Rough figures, taken from calculations and perturbed at random.

Next is Hf interstitial migration in α-quartz germanium dioxide (P3$_1$21, #152, 4+ charge state), where approximate r²SCAN puts the activation barrier for 3D migration (upper bound) at about 2.1 eV.
The approximate r2SCAN+rVV10 with HSE06 band edges result for the CBM of Zr$_3$GeO$_8$ relative to Mg$_2$Ge of tetragonal Zr$_3$GeO$_8$ (101)/cubic Mg$_2$Ge (110) is about 1.3 eV.
For the complex binding energy (neutral defects, positive if bound) of N on O's site next to Ti on Hf's site in HfO2 (Pca21), approximate HSE06 yields about -0.28 eV.
The entry for diffusion of O-site C via O vacancies in corundum alumina (R$\bar{3}$c, #167, neutral charge state) records the approximate r²SCAN migration barrier in all three dimensions as 2.9 eV.
Going by approximate dielectric-dependent hybrid+SOC, the CBM of Ba$_{0.5}$Ca$_{0.5}$Hf$_{0.25}$Ti$_{0.75}$O$_3$ relative to BiAl$_{0.5}$Sc$_{0.5}$O$_3$ for the BiAl0.5Sc0.5O3/Ba0.5Ca0.5Hf0.25Ti0.75O3 heterojunction, pseudomorphic on BiAl0.5Sc0.5O3(001) (remark: this method failed a lab check: barrier for electrons) should be -0.72 eV.
Using approximate r²SCAN, we find that the double acceptor level (-/2-) above E$_v$ for Si$_\text{Hf}$-W$_\text{Hf}$ in m-hafnium oxide is 4.31 eV.
As for In0.75Ga0.25Sb/InSb on InP0.125Sb0.875(001) (remark: a layer has next to no gap), the VBM of In$_{0.75}$Ga$_{0.25}$Sb relative to InSb with approximate HSE06+SOC comes out at about 0.16 eV.
Based on approximate r²SCAN, the migration barrier in all three dimensions for H migration by the interstitial mechanism in InP (F-43m, zinc-blende, charge +1) is estimated at 0.92 eV.
The short answer is that the approximate HSE06 partition energy E$_{part}$ (in In$_{0.5}$Al$_{0.5}$P − in In$_{0.5}$Ga$_{0.5}$P) for substitutional B on the Al, Ga or In site at the In$_{0.5}$Al$_{0.5}$P/In$_{0.5}$Ga$_{0.5}$P(001) heterointerface (incorporated dose: 1.55x10^14 at/cm2) is 0.1 eV.
The entry for Hf$_\text{Ga}$-Si$_\text{Ga}$ in β-gallium oxide (C2/m, #12) records the approximate HSE06 complex binding energy ((Hf$_\text{Ga}$-Si$_\text{Ga}$)$^{2+}$ from Hf$_\text{Ga}^{+}$ + Si$_\text{Ga}^{+}$, positive if bound) as -0.5 eV.
According to approximate r²SCAN, the migration barrier within the (0 0 1) plane for Al interstitial migration in hexagonal lanthanum oxide (P$\bar{3}$m1, #164, 1+ charge state) (remark: The lowest form's or the saddle's largest moves, in the smaller cell and then in HSE06, add up to over 0.8 Å, so HSE06's value is less sure) equals about 1.12 eV.
Question: For Ge_Ga or Ge_In at the In$_{0.5}$Ga$_{0.5}$As/InP(001) interface (incorporated dose: 1.43x10^14 at/cm2), what is the partition energy E$_{part}$ (in In$_{0.5}$Ga$_{0.5}$As − in InP) in approximate HSE06? Answer: -0.22 eV.
Based on approximate r²SCAN, the CBM of In$_{0.25}$Ga$_{0.75}$As relative to GaAs for the interface of In0.25Ga0.75As on GaAs(001) is estimated at about -0.31 eV.
